Approximate values from a learned model (not first-principles results)

AgMg2Ni [P4/mmm] by ML-r2SCAN meta-GGA → spin polarisation at the Fermi level -5 %
Sc3Sn3Ti2 [Cmcm] by ML-r2SCAN meta-GGA → cell volume per atom 22 Å³/atom
Al3V2Zr4 [C2/m] by ML-r2SCAN meta-GGA → C11 166 GPa
Al2B2Zr [Fddd] by ML-r2SCAN meta-GGA → cell volume per atom 13 Å³/atom
BeN4Si2Sr [I-4] by ML-HSE06 hybrid DFT → electronic polarizability αe 11 Å³ per formula unit
CaGdOP [R-3m], at T = 300 K by ML-r2SCAN meta-GGA → percent 4-phonon contribution to τ⁻¹ of heat-carrying phonons 5.6
Ir4Sr3Zn4 [P-4] by ML-r2SCAN meta-GGA → real part of the dielectric function at 633 nm -5
B24Ca3Sc [Cmmm] by ML-r2SCAN meta-GGA → ρλ along the worst axis 91 ×10⁻¹⁶ Ω m²